Properties predicted by machine learning (not calculations)

According to ML-r²SCAN+rVV10, Cs2Rb2SrCe2In2Se10 (space group C2/m) has a hole mass of 2.4 m_e.

According to ML-r²SCAN+rVV10 with HSE06 band edges, monolayer WSi2N4 on Nb(100) (remark: this method failed a lab check) has an electron barrier of 0.2 eV.

At the ML-r²SCAN with hybrid band edges level, InAs with an a-Ta₀.₇Ga₀.₃O₂.₂ overlayer (remark: a learned potential made the glass; this method failed a lab check) shows an electron barrier of 2.8 eV.

At the ML-r²SCAN with HSE06 band edges level, P(S) in C₆H₆N₂O₄S (space group Pma2) (remark: further charges may be stable) shows a transition level above valence band (+1/0) of 0.4 eV.